Estimates, from a fitted model

ML-estimated band gap [eV]
RbGaO2 = 4.88
ordered Mg0.4Zn0.6O = 4.17
B5As4P = 1.88
Ba3B1.57Sb0.43S6 = 2.92
K2BaSn3Se8 = 1.92
SnH7Hg3ClSe5F (P-1) = 2.02
Dy2CuO4 = 1.60
I4Pb = 1.64
Ba2GeS2Te2 = 1.71
K2Cd(SiO3)2 = 5.00
KTaGeS4 = 1.80
YBS3 = 2.90
Y0.9Dy0.1VO4 = 3.72
Ni2S3O8 (C2/c) = 4.03
K3MoIO4 = 4.05
Ag3SF = 1.26
MgAg2GeSe3S = 2.02
K6RhC12N15 = 4.99
Ag0.81Sr0.998Ce0.001PO4.191 = 2.07
Sr3As2O8 = 5.33
Cs2AgScI6 = 2.67
Te0.98Se0.02 = 0.35
Eu3PtS4O13 = 2.53
AsPCo = 0.35
Nb2O2(S2O5)(SO3)2 = 3.38
RbPO4 = 5.58
Na0.16K0.84Ag2PS4 = 2.91
Na3Ca3Zn6Sb7 = 0.40
Eu3Cr2S3O12 = 2.17
Al0.09Cd0.91Sb0.45Te0.55 = 0.90
Cd3As1.9P0.1 = 0.20
Ga0.9Tm0.1Se = 1.88